A fitted model's guesses for materials that may not exist (not simulated directly):

According to ML-r2SCAN meta-GGA, ZrRh2Ga (space group #225) has a 700–1350 nm absorption cross section per volume of a sphere in water in the small-particle limit of 5.84 μm²/μm³.
According to ML-r2SCAN meta-GGA, La2RhCu (space group P4/mmm) has a 700–1350 nm absorption cross section per volume of a sphere in water in the small-particle limit of 7.59 μm²/μm³.
According to ML-r2SCAN meta-GGA, ErPtIn (space group #189) has a 700–1350 nm absorption cross section per volume of a sphere in water in the small-particle limit of 7.06 μm²/μm³.
According to ML-r2SCAN meta-GGA, ScMn2BO (space group #63) has a 700–1350 nm absorption cross section per volume of a sphere in water in the small-particle limit of 5.20 μm²/μm³.
At the ML-r2SCAN meta-GGA level, Ca9La7Zn3Ag11 (space group #69) shows a 700–1350 nm absorption cross section per volume of a sphere in water in the small-particle limit of 5.77 μm²/μm³.
At the ML-r2SCAN meta-GGA level, Rh3Sn (space group #139) shows a 700–1350 nm absorption cross section per volume of a sphere in water in the small-particle limit of 2.94 μm²/μm³.
According to ML-r2SCAN meta-GGA, LaYPdIn (space group #38) has a 700–1350 nm absorption cross section per volume of a sphere in water in the small-particle limit of 6.33 μm²/μm³.
At the ML-r2SCAN meta-GGA level, Zr6SbBi (space group Pm-3) shows a 700–1350 nm absorption cross section per volume of a sphere in water in the small-particle limit of 5.06 μm²/μm³.
According to ML-r2SCAN+rVV10, Zr5Al2Rh2 (space group #62) has a 700–1350 nm absorption cross section per volume of a sphere in water in the small-particle limit of 4.43 μm²/μm³.
According to ML-r2SCAN meta-GGA, YCu2Al9 (space group I41/amd) has a 700–1350 nm absorption cross section per volume of a sphere in water in the small-particle limit of 1.89 μm²/μm³.
At the ML-r2SCAN meta-GGA level, Sr2Ir4ZnGa3 (space group #115) shows a 700–1350 nm absorption cross section per volume of a sphere in water in the small-particle limit of 4.75 μm²/μm³.
According to ML-r2SCAN meta-GGA, CaLaPdGa (space group #38) has a 700–1350 nm absorption cross section per volume of a sphere in water in the small-particle limit of 6.32 μm²/μm³.